Surrogate-model predictions

With ML-r2SCAN+rVV10, we obtain for R-3m CdCl2(0001) on Fm-3m TmN(100) a work per unit area to separate the interface into two free surfaces of 0.4 J m⁻².

Calculations on the Ni$_2$B(112)–Pd(111) interface with ML-r2SCAN+rVV10 (remark: this method has passed no lab check, and failed one on pairs that react) yield a reversible work per unit area to separate the interface into two free surfaces of 4.07 J m⁻².

With ML-r2SCAN+rVV10, we obtain for P63mc AlN(10-10) on P4/mmm K2PtCl4(111) a work per unit area to separate the interface into two free surfaces of 0.6 J m⁻².

With ML-r2SCAN+rVV10, we obtain for the HfGeO$_4$(112)–Pt$_3$Sn(111) interface (remark: this method failed a lab check: a work of adhesion's change between two substrates) a reversible work per unit area to separate the interface into two free surfaces of 1.31 J m⁻².

With ML-r2SCAN+rVV10, we obtain for ZrTe$_2$(0001) (P$\bar{3}$m1) with a Na(110) (Im$\bar{3}$m) overlayer a work per unit area to separate the interface into two free surfaces of 0.99 J m⁻².

With ML-r2SCAN+rVV10, we obtain for I41md NbAs(101) on Fm-3m BaF2(110) (remark: this method failed a lab check: work of separation) a work per unit area to separate the interface into two free surfaces of 0.82 J m⁻².

Calculations on Pnnm CuSe2(010) on C2/c Cu6Sn5(001) with ML-r2SCAN+rVV10 yield a work per unit area to separate the interface into two free surfaces of 1 J m⁻².

With ML-r2SCAN+rVV10, we obtain for FeAl$_3$Si$_2$(001) (Pbcn) with a Ti$_4$O$_5$(100) (I4/m) overlayer a work per unit area to separate the interface into two free surfaces of 2.32 J m⁻².